Q: What does ML-r²SCAN give for AgGa₄Na₃Te₃S₄O (space group P4/nmm)?
A: The estimated band gap is 1.12 eV.

Task: estimate the ML-r2SCAN+rVV10 result for SrMg₂N₂(10-11) on top of Cu(111), fit 3 (remark: this method failed a lab check).
Answer: work of separation 1.40 J/m²

Q: What does ML-HSE give for VCu₃O₄ (space group P-3m1)?
A: The electronic permittivity is 6.50.

Q: What does ML-HSE give for IrScP₂ (space group P6₃/mmc)?
A: The estimated band gap is 0.00 eV.

Task: estimate the ML-r²SCAN result for the GaN(000-1)–Fe₃Si interface.
Answer: interface energy 2.39 J/m²

Q: What does ML-r2SCAN with HSE06 band edges give for the Si(111)–EuSi₂ interface (remark: this method failed a lab check)?
A: The electron barrier is 0.54 eV.

Task: estimate the ML-r²SCAN result for MnO₁₂Si₁₂ (space group Pmmm).
Answer: shear modulus 53 GPa

Q: What does ML-r2SCAN with HSE06 band edges give for the N-terminated diamond(001)–Sc₂Pt interface (remark: this method failed a lab check)?
A: The electron barrier is 3.59 eV.

Q: What does ML-HSE06 on a learned potential's paths give for O migration by the vacancy mechanism in CaMn2O4 (space group I41/a) (charge: -2, path: the easiest)?
A: The migration barrier is 0.75 eV.

Q: What does ML-r2SCAN+rVV10 give for amorphous Si90Mg6Al4 oxide (remark: a learned potential made the glass)?
A: The density is 2.28 g/cm³.

Task: estimate the ML-r2SCAN+U result for BiCrO3 (space group R-3c).
Answer: hole mass 1.99 m_e

Q: What does ML-HSE give for the (010) surface of AlIO₃ (space group Pna2₁) (from the bulk band edges)?
A: The ionization potential is 7.41 eV.